Q: What does ML-DFT (r2SCAN) give for tetragonal MgPd2In4 (P4/mmm)?
A: The least unscreened plasma energy over polarisations is 6.05 eV.

Task: estimate the ML-DFT (r2SCAN) result for tetragonal SiPd2Cu4 (P4/mmm).
Answer: least unscreened plasma energy over polarisations 5.33 eV

Task: estimate the ML-DFT (r2SCAN) result for tetragonal SrPt3Ga4 (P4/mmm).
Answer: least unscreened plasma energy over polarisations 4.73 eV

Task: estimate the ML-r²SCAN+rVV10 result for Li5Sn2Bi (P-3m1).
Answer: least unscreened plasma energy over polarisations 2.23 eV

Q: What does ML-DFT (r2SCAN) give for hexagonal YCo3Ni2 (P6/mmm)?
A: The least unscreened plasma energy over polarisations is 4.14 eV.

Q: What does ML-DFT (r2SCAN) give for monoclinic CaYPd (C2/m)?
A: The least unscreened plasma energy over polarisations is 2.57 eV.

Q: What does ML-DFT (r2SCAN) give for hexagonal SrMn4C (P6/mmm)?
A: The least unscreened plasma energy over polarisations is 1.33 eV.

Task: estimate the ML-DFT (r2SCAN) result for orthorhombic MgNiAg2Pt2Rh (Immm).
Answer: least unscreened plasma energy over polarisations 3.56 eV

Q: What does ML-DFT (r2SCAN) give for hexagonal MnFeCu (P63/mmc)?
A: The least unscreened plasma energy over polarisations is 4.72 eV.

Task: estimate the ML-r²SCAN+rVV10 result for monoclinic La20Bi6C8Se3N2 (C2/m).
Answer: least unscreened plasma energy over polarisations 0.67 eV

Task: estimate the ML-r²SCAN+rVV10 result for tetragonal AcBiSe (P4/nmm).
Answer: least unscreened plasma energy over polarisations 0.37 eV

Task: estimate the ML-DFT (r2SCAN) result for orthorhombic SrAg7Al5 (Imm2).
Answer: least unscreened plasma energy over polarisations 4.04 eV